Surrogate-model predictions

Crystal, Case, Method, Association energy for (Sc(Si)-Ti(C))^× formed from Sc(Si)′ + Ti(C)^• (> 0 is attractive) [eV]
4H-CSi, scandium dopant on a silicon site next to a titanium dopant on a carbon site (Sc(Si)–Ti(C)), estimated HSE06, 1.1